Machine-learning estimates, not calculations

When a complex of Cd at a Hf site and a Li atom at an interstitial site in monoclinic HfO2 (P21/c) is calculated with estimated HSE06, the binding energy of the neutral pair is 5.06 eV.
When substitutional Ga on the Zn site adjacent to Li on the Zn sublattice in zinc-blende ZnSe is calculated with surrogate HSE06, the binding energy for E_F pinned at the conduction band's bottom is 0.44 eV.
We ran estimated HSE06 on the Be-on-B substitution next to Sc on the B sublattice in zinc-blende BN and found that its defect-pair binding energy for Be_B(-1) + Sc_B(0) → Be_B–Sc_B(-1) is -0.11 eV.
When the Si_Hf-K_i complex in zircon-type HfSiO4 is calculated with ML-estimated HSE06, the binding energy associated with Si_Hf(0) + K_i(+1) → Si_Hf–K_i(+1) is 0.9 eV.
When Hf in place of one O atom next to Mg at a Hf site in HfZrO4 (Pc) (an ordered alloy) is calculated with ML-estimated HSE06, the association energy for Hf_O(-2) + Mg_Hf(-2) → Hf_O–Mg_Hf(-4) is -0.07 eV.
When F on O's site next to Sr on Ti's site in anatase TiO2 is calculated with ML-predicted HSE06, the pair binding energy (F_O(+1) + Sr_Ti(-2) → F_O–Sr_Ti(-1)) is 0.42 eV.
When a complex of an antimony atom occupying a carbon site and a carbon vacancy in 3C-SiC is calculated with ML-estimated HSE06, the energy lowering upon pairing, Sb_C(+1) + v_C(0) + e⁻ → Sb_C–v_C(0) is 1.97 eV.
When the Sn_Ga-N_i complex in wurtzite GaN (P63mc) is calculated with ML-estimated HSE06, the charge-neutral pair binding energy is 1.28 eV.
When N on O's site next to Sc on Al's site in α-Al2O3 is calculated with estimated HSE06, the binding energy (positive if they attract) (Fermi level at the valence band's top) is 0.35 eV.
When Be on Ge's site next to interstitial Cu in zinc-blende SiGe (an ordered alloy) is calculated with ML-HSE06, the complex binding energy for total charge -1 is 1.04 eV.
We ran estimated HSE06 on the Hf_In-Si_Ga complex in InGaZnO4 (P2/m) (an ordered alloy) and found that its neutral-state association energy is -0.13 eV.
We ran estimated HSE06 on a complex of W on the Mo site and a Be_i interstitial in 2H-MoS2 (P63/mmc) and found that its binding energy of the neutral pair is 0.01 eV.
When C occupying one Ga site and Hf on the Ga sublattice on neighbouring sites in β-Ga2O3 (C2/m) is calculated with ML-estimated HSE06, the complex binding energy for total charge 0 is 0.39 eV.
We ran estimated HSE06 on a complex of fluorine in place of one arsenic atom and a copper atom at an interstitial site in zinc-blende AlAs (F-43m) and found that its reaction energy gain for F_As(0) + Cu_i(+1) → F_As–Cu_i(+1) is 0.87 eV.
When Sc replacing a C atom beside Al on the C site in C (Fd-3m) is calculated with estimated HSE06, the fixed-charge binding energy for Al_C(-1) + Sc_C(0) → Al_C–Sc_C(-1) is 1 eV.
We ran estimated HSE06 on Zr at a site normally held by In in the first coordination shell of Ti on the In sublattice in zinc-blende InP and found that its neutral binding energy is 0.01 eV.
We ran ML-predicted HSE06 on the nearest-neighbour configuration of Ca substituting for Si and the Si vacancy in Si2N2O (Cmc21) and found that its binding energy associated with Ca_Si(+1) + v_Si(+1) → Ca_Si–v_Si(+2) is 2.7 eV.
We ran ML-HSE06 on substitutional Ag on the Si sublattice next to Ge substituting for Si in quartz (SiO2) (P3221) and found that its energy gain upon Ag_Si(-2) + Ge_Si(0) → Ag_Si–Ge_Si(-2) is 0.14 eV.
When interstitial P beside a vacant Ga site in cubic GaP is calculated with ML-HSE06, the binding energy (positive if they attract) (between neutral defects) is 3.42 eV.
When Cd substituting for Si with an extra Mn atom between lattice sites as its nearest neighbour in diamond cubic Si is calculated with ML-estimated HSE06, the fixed-charge binding energy (q = 0) is 1.77 eV.
When Be on W's site next to C on S's site in 2H-WS2 (P63/mmc) is calculated with ML-estimated HSE06, the complex binding energy, Be_W(-1) + C_S(0) → Be_W–C_S(-1) is 0.59 eV.
When the first-neighbour pair formed by the Fe_Zn substitutional defect and Li at an interstitial site in wurtzite ZnO is calculated with ML-HSE06, the binding energy of the neutral pair is 0.09 eV.
We ran ML-predicted HSE06 on Na on Zr's site next to P on O's site in m-ZrO2 and found that its fixed-charge binding energy (q = -2) is 1.43 eV.
When one In atom in place of a host Zn atom and one Cu atom in place of a host Zn atom on neighbouring sites in zinc-blende ZnS is calculated with surrogate HSE06, the binding energy (positive if they attract) (Cu_Zn(0) + In_Zn(+1) → Cu_Zn–In_Zn(+1)) is 0.15 eV.